orthorhombic Cs15Rb5Ir8Se4S12Cl36 (Immm)
functional: ML-r2SCAN+rVV10
Debye temperature from the mean phonon frequency: 295 K

monoclinic Sr2ZnAsN (P2_1/m)
functional: ML-r2SCAN meta-GGA
Debye temperature from the mean phonon frequency: 357 K

orthorhombic gadolinium tungsten oxide Gd2W2O9 (Pbcn)
functional: ML-r2SCAN+U
Debye temperature from the mean phonon frequency: 702 K

tetragonal C8H4CuN4FeGa4 (P4_2/mmc)
functional: ML-r2SCAN+rVV10
Debye temperature from the mean phonon frequency: 1406 K

monoclinic TlLuGeS3 (P2_1/m)
functional: ML-r2SCAN+rVV10
Debye temperature from the mean phonon frequency: 307 K

cubic Rh-Mn-Ag compound Rh2MnAg (Fm-3m)
functional: ML-r2SCAN meta-GGA
Debye temperature from the mean phonon frequency: 302 K

monoclinic K2Al2TeS3 (C2)
functional: ML-r2SCAN meta-GGA
Debye temperature from the mean phonon frequency: 388 K

monoclinic barium silver scandium sulfide BaAgScS3 (P2_1/m)
functional: ML-r2SCAN meta-GGA
Debye temperature from the mean phonon frequency: 325 K

orthorhombic tantalum molybdenum nickel boride TaMoNiB2 (Imm2)
functional: ML-r2SCAN meta-GGA
Debye temperature from the mean phonon frequency: 661 K

monoclinic Sr2TiO(PO4)2 (Cc)
functional: ML-r2SCAN meta-GGA
Debye temperature from the mean phonon frequency: 859 K

GaIn3P4 (P-43m)
functional: ML-r2SCAN+rVV10
Debye temperature from the mean phonon frequency: 413 K

YHgTc2O8 (P-3m1)
functional: ML-r2SCAN meta-GGA
Debye temperature from the mean phonon frequency: 614 K